Values estimated by a neural network (not calculations)

Compound, Space group, System, Functional, Result
PbCrO4, Pnma, at 300 K, ML-r²SCAN, lattice contribution to thermal conductivity in the isotopically pure limit 0.87 W/(m K)
Sc5Sb3MoO15, I-43m, at 300 K, ML-r²SCAN, lattice contribution to thermal conductivity in the isotopically pure limit 2.03 W/(m K)
BaGd2O4, No. 62, temp. 300 K, ML-r²SCAN, lattice contribution to thermal conductivity in the isotopically pure limit 4.6 W/(m K)
Rb2MgSn2S6, No. 12, temp. 300 K, ML-r²SCAN+rVV10, lattice contribution to thermal conductivity in the isotopically pure limit 2.30 W/(m K)
ordered Mg0.5Cd0.5O, No. 122, temp. 300 K, ML-r²SCAN, lattice contribution to thermal conductivity in the isotopically pure limit 14.3 W/(m K)
NaCu3HfSnO6, No. 5, temperature: 300, ML-r²SCAN, mean κ_lat at 300 K with no phonon–isotope scattering (r2SCAN phonon BTE) 8.4 W/(m K)
ordered Si0.75Sn0.25Hg3Te2F6, No. 4, temp. 300 K, ML-r²SCAN+rVV10, lattice contribution to thermal conductivity in the isotopically pure limit 0.45 W/(m K)
TiFeRuSi, F-43m, at 300 K, ML-r²SCAN, lattice contribution to thermal conductivity in the isotopically pure limit 37 W/(m K)
Sc2HfS5, No. 63, temp. 300 K, ML-r²SCAN+rVV10, lattice contribution to thermal conductivity in the isotopically pure limit 6.1 W/(m K)
FeGe(NO3)2, No. 2, temp. 300 K, ML-r²SCAN+U, lattice contribution to thermal conductivity in the isotopically pure limit 3.8 W/(m K)
MgScNH2, No. 156, temp. 300 K, ML-r²SCAN, lattice contribution to thermal conductivity in the isotopically pure limit 12.5 W/(m K)
MgCd4Se5, I-4, temperature: 300, ML-r²SCAN+rVV10, mean κ_lat at 300 K with no phonon–isotope scattering (r2SCAN phonon BTE) 4.4 W/(m K)
SrCa2Ta4O14, No. 6, temp. 300 K, ML-r²SCAN+U, lattice contribution to thermal conductivity in the isotopically pure limit 3.06 W/(m K)
La3BeInS7, P63, at 300 K, ML-r²SCAN, lattice contribution to thermal conductivity in the isotopically pure limit 1.69 W/(m K)
KAgTiF6, P312, at 300 K, ML-r²SCAN, lattice contribution to thermal conductivity in the isotopically pure limit 0.78 W/(m K)
RaBiIO2, R-3m, at 300 K, ML-r²SCAN+U, lattice contribution to thermal conductivity in the isotopically pure limit 1.95 W/(m K)
AlSbO4 (aluminium antimonate), No. 13, -, ML-r²SCAN, mean κ_lat at 300 K with no phonon–isotope scattering (r2SCAN phonon BTE) 23.9 W/(m K)
SrAsO3, No. 14, -, ML-r²SCAN, mean κ_lat at 300 K with no phonon–isotope scattering (r2SCAN phonon BTE) 1.93 W/(m K)
SmGe2O4Cl, Pnma, at 300 K, ML-r²SCAN, lattice contribution to thermal conductivity in the isotopically pure limit 3.4 W/(m K)
MnSiP5, Cm, at 300 K, ML-r²SCAN, lattice contribution to thermal conductivity in the isotopically pure limit 39 W/(m K)
SrEuTe2, No. 166, temp. 300 K, ML-r²SCAN+rVV10, lattice contribution to thermal conductivity in the isotopically pure limit 7.3 W/(m K)
Ca2Au2S5, No. 61, -, ML-r²SCAN, mean κ_lat at 300 K with no phonon–isotope scattering (r2SCAN phonon BTE) 1.87 W/(m K)
ordered Li2Si0.25Ge0.75Se2S, No. 15, temp. 300 K, ML-r²SCAN, lattice contribution to thermal conductivity in the isotopically pure limit 1.55 W/(m K)
ordered Rb0.5Na1.5BeSiSeS3, No. 14, temp. 300 K, ML-r²SCAN, lattice contribution to thermal conductivity in the isotopically pure limit 0.62 W/(m K)